Machine-learning estimates, not calculations

{"compound": "wurtzite GaN", "space_group": "P63mc", "system": "Hf on Ga's site next to Li on Ga's site", "method": "surrogate HSE06", "binding energy (positive if they attract) (Hf_Ga(+1) + Li_Ga(-1) → Hf_Ga–Li_Ga(0)) [eV]": 0.75}
{"compound": "BN", "space_group": "F-43m", "system": "Se migration by the interstitial mechanism, zinc-blende, charge +2", "method": "ML-r²SCAN", "migration barrier [eV]": 2.95}
{"compound": "ZB indium phosphide", "system": "Sc(In)–H(i)", "method": "ML-predicted HSE06", "remark": "shallow levels aren't counted", "transition level above valence band (+1/-1) [eV]": 1.31}
{"compound": "beta-Ga2O3", "space_group": "C2/m", "system": "Br on O's site next to Zr on Ga's site", "method": "ML-estimated HSE06", "binding energy (positive if they attract) (Br_O(+1) + Zr_Ga(+1) → Br_O–Zr_Ga(+2)) [eV]": -0.77}